Rough figures, taken from calculations and perturbed at random.

For O_P-S_P in gallium monophosphide (GaP), approximate HSE06 gives the metastable (2+/+) defect level below the bottom of the conduction band as about 0.9 eV.
Going by approximate HSE06, the metastable (2+/+) defect level below the bottom of the conduction band for Zr_Hf-O_i in monoclinic hafnium dioxide should be about 5.39 eV.
Density functional theory with approximate HSE06 puts the metastable (0/−) defect level below the bottom of the conduction band for Sn_Ge-H_i in zinc-blende Si0.5Ge0.5 (ordered alloy) at about 0.95 eV.
The approximate HSE06 value of the metastable (2+/+) defect level below the bottom of the conduction band for O_P-Va_P in indium monophosphide (InP) (remark: the host may rearrange around O_P–v_P(+2)) is -0.06 eV.
Method: approximate HSE06; property: metastable (+/0) defect level below the bottom of the conduction band; structure: C_N-C_N in aluminium nitride (AlN); value: 4.5 eV.
Q: What is the approximate HSE06 metastable (0/−) defect level below the bottom of the conduction band for Y on Hf's site next to interstitial H in HfZrO4 (Pc, an ordered alloy)? A: 0.25 eV.
The approximate HSE06 data give the metastable (2−/3−) defect level below the bottom of the conduction band for F_O-Zr_Hf in hafnium dioxide (HfO2) (Pca21, orthorhombic) (remark: some electrons of F_O–Zr_Hf(-3) may be the host's own) as about 1.0 eV.
The approximate HSE06 functional places the metastable (0/−) defect level below the bottom of the conduction band for Al_Hf-N_O in monoclinic hafnium dioxide at 3.54 eV.
For the metastable (0/−) defect level below the bottom of the conduction band for Hf on Y's site next to interstitial O in cubic Y2O3 (Ia-3), the approximate HSE06 value is about 4.53 eV.
Our approximate HSE06 estimate of the metastable (4+/3+) defect level below the bottom of the conduction band for S_O-Sn_Hf in monoclinic hafnium dioxide (P21/c, monoclinic) (remark: a level of S_O–Sn_Hf may be missing) is 3.71 eV.
